- amorphous Bi73Pb27 oxide: ML-r2SCAN+rVV10 (remark: a learned potential made the glass) Young's modulus 32.3 GPa
- orthorhombic H2K3NpO6 (Pccn): ML-DFT (r2SCAN) mean electron effective mass 33 electron masses